Pt(111) on top of Ta-terminated Ta₂B(001) (CuAl2 structure) / ML-r²SCAN+rVV10 (remark: this method failed a lab check) / interfacial work of separation: 6.03 J m-2
TiAl(101) on top of KTaO₃(110) (cubic perovskite structure) / ML-r²SCAN+rVV10 (remark: this method failed a lab check) / interfacial work of separation: 1.64 J m-2
Fe(110) on top of Zr-terminated Zr₂SnC(0001) (211 MAX structure) / ML-r²SCAN+rVV10 (remark: this method failed a lab check) / interfacial work of separation: 4.34 J m-2
Tl(0001) on top of KBr(110) (rock salt structure) / ML-r²SCAN+rVV10 (remark: this method failed a lab check) / interfacial work of separation: 0.27 J m-2
Au(111) on Sr2TiO4(001) (K2NiF4 structure) / ML-r²SCAN+rVV10 (remark: this method failed a lab check) / interfacial work of separation: 0.82 J m-2
Ga(010) on HfSiO4(101) (zircon structure) / ML-r²SCAN+rVV10 (remark: this method failed a lab check) / interfacial work of separation: 1.11 J m-2
Pd(001) on top of Ta-terminated TaN(101̄2) (tungsten carbide structure) / ML-r²SCAN+rVV10 (remark: this method failed a lab check) / interfacial work of separation: 4.99 J m-2
Pt(111) on top of LiTaO₃(101̄0) (lithium niobate structure) / ML-r²SCAN+rVV10 (remark: this method failed a lab check) / interfacial work of separation: 1.14 J m-2